## cubic TmIn3 (111) covered by hexagonal Mg (0001)
ML-r²SCAN+rVV10 results
remark: this method failed a lab check
work per unit area to separate the interface into two free surfaces: 1.4 J m-2

## Sr3(PO4)2 in P21/c
ML-r2SCAN results
average linear thermal expansion coefficient at 300 K: 13 ppm/°C

## (10-11)-oriented ordered In0.5Ga12.5N2 surface in R-3m
ML-PBEsol results
work function Φ: 4.3 eV

## Si-doped B2O3 glass (15 cation % Si)
ML-r²SCAN with HSE06's shift results
remark: a learned potential made the glass; this method failed a lab check
predicted Eg (Tauc): 8.1 eV

## Pu2ThO6 in Immm
ML-r2SCAN results
ion-clamped dielectric constant (r²SCAN): 5.7

## Ga (010)/X2 oxyorthosilicate-structured Y2SiO5 (001) interface
ML-r²SCAN+rVV10 with HSE06 band edges results
Schottky barrier to the conduction band: 3.0 eV

## Ca2MgHgS4 in I-42m
ML-r2SCAN results
κL (avg., isotopically pure, 300 K, r2SCAN-BTE): 2.0 W m-1 K-1

## HfCuSnAs in P4/nmm
ML-PBEsol+SOC results
intrinsic resistivity at 300 K: 23 uOhm cm

## Pt2SnS6 in C2/m, Cl_{S} center, growth conditions most conducive to defect formation
ML-r²SCAN+rVV10 with HSE06 band edges results
remark: further charges may be stable
E_form (EF at midgap): 0.7 eV

## SrSeO3 in Pnma
ML-r2SCAN results
predicted band gap: 4.5 eV

## Hf3TaTiAl3B8 in P4/nmm
ML-r2SCAN results
intrinsic resistivity at 300 K: 16 uOhm cm

## Nb2CS2/1L MoSSe (S side down) junction
ML-r²SCAN+rVV10 with HSE06 band edges results
remark: this method failed a lab check
Schottky barrier to the conduction band: 1.2 eV

## orthorhombic NdScO3 (001)/cubic GeTe (100) heterojunction, coincidence cell 3
ML-r²SCAN+rVV10 with HSE06 band edges results
remark: 4f levels left out
valence band lineup (NdScO3 measured from GeTe): -3.6 eV

## WMoSe2S2 in P-6m2
ML-r²SCAN+rVV10 results
remark: without LO-TO splitting
ω_max(Γ): 443 cm⁻¹

## MgZn5Ga3As3N12 in Pc
ML-r²SCAN+rVV10 results
formation energy per atom: -0.4 eV/atom

## Ta(110) on ZnGa2O4(001) (spinel structure)
ML-r²SCAN+rVV10 results
remark: this method failed a lab check
reversible work per unit area to separate the interface into two free surfaces: 2.2 J m-2

## CdGeAs2 in I-42d, H_{i} center
an ML model of the study of a defect (r²SCAN, against HSE06's band edges) results
remark: further charges may be stable
defect formation energy at mid-gap under the most favorable growth conditions: 1.3 eV

## Pa6UN12 in R-3, (10-17) surface
ML-r2SCAN results
ionisation energy: 4.6 eV

## Ti3AlC2/Ga2AsP (110) metal-semiconductor junction
ML-r²SCAN with HSE06 band edges results
remark: this method failed a lab check
Schottky barrier to the conduction band: 0.8 eV

## ScNiGa2/CdSe (10-10) metal-semiconductor junction
ML-r2SCAN results
interface energy: -0.2 J m-2

## ThScRe2As2N2 in R-3m
ML-HSE06 results
formation energy per atom: -1.0 eV/atom

## LaTeF in P63/mmc
ML-r2SCAN results
κL (avg., isotopically pure, 300 K, r2SCAN-BTE): 5 W m-1 K-1

## GeAs4Se7 in P-3m1
ML-HSE06 with spin-orbit coupling where it matters, averaged at 300 K, over all directions results
HSE06 mean hole effective mass mh*: 0.32 m_e

## Ag (111)/rock salt-structured TiC (001) interface
ML-r²SCAN+rVV10 results
remark: this method failed a lab check
reversible work per unit area to separate the interface into two free surfaces: 1.7 J m-2

## LiCdAlP2 in I212121, (101) surface
ML-RPBE results
O adsorption energy (RPBE): 0.0 eV

## InGa2As3 in Cc, As_{In} center
ML-DD-RSH-CAM results
remark: further charges may be stable
(0/−) charge transition level above the VBM: 1.5 eV

## Be (0001)/Ga2O3 (0001) (corundum type) interface
ML-r²SCAN+rVV10 with HSE06 band edges results
Schottky barrier to the conduction band: 1.3 eV

## (21-31)-oriented LiMg6 surface in P63/m
ML-r2SCAN results
work function Φ: 3.7 eV

## La2ThPN5 in I4/mcm
ML-r²SCANh results
static k value: 43

## SnHgSe2 in I-42d
ML-r2SCAN results
elastic shear modulus: 9 GPa

## (11-23)-oriented Pb2Zr7O16 surface in R-3
ML-r2SCAN results
ionisation energy: 6.1 eV

## KGeSbTe3 in P21/m
ML-r²SCAN+rVV10 results
hole effective mass: 0.6 m_e